These calculated values have been blurred a little, so none is exact

Compound	Space group	System	Method	Trap depth E$_c$ − E$_t$ (1+/0) [eV]
monoclinic ZrO$_2$	P2$_1$/c, #14	Sc–F complex (ScZr–FO)	approximate hybrid DFT (HSE06)	4.82